Calculated results with some random noise added

| formula | case | functional | remark | result |
|---|---|---|---|---|
| Hf0.5Zr0.5O2 in hafnia's polar orthorhombic form, with Hf and Zr in alternate (001) planes | interstitial H and a single Hf vacancy on neighbouring sites | approximate HSE06 | - | transition level for -1/-3 relative to the VBM 1.66 eV |
| polar orthorhombic HfO2 | Mg on the Hf sublattice and the Mg-on-Hf substitution on neighbouring sites | approximate HSE06 | Mg_Hf–Mg_Hf(-4) may not be converged | binding energy of the -4 complex -0.67 eV |